Rough figures, taken from calculations and perturbed at random

Within approximate hybrid DFT (HSE06), a F–F defect pair (Fᵢ–Fᵢ) in 4H-SiC is found to have a (0/2−) thermodynamic transition level above the valence band edge of 1.37 eV.

Within approximate hybrid DFT (HSE06), a vacancy–C defect pair (V_N–C_N) in Al1 N1 is found to have a (3+/2+) thermodynamic transition level above the valence band edge of -0.12 eV.

Within approximate hybrid DFT (HSE06), a Li–S defect pair (Liᵢ–S_O) in m-HfO₂ (remark: a level of S_O–Li_i may be missing) is found to have a (3+/+) thermodynamic transition level above the valence band edge of 1.79 eV.

A Ti–C defect pair (Ti_Hf–C_O) in monoclinic ordered Hf₀.₅Zr₀.₅O₂ in No. 7 (alloy in an ordered configuration) was studied in approximate hybrid DFT (HSE06) (remark: some electrons of C_O–Ti_Hf(-3) may be the host's own), where its (2−/3−) thermodynamic transition level above the valence band edge equals 5.03 eV.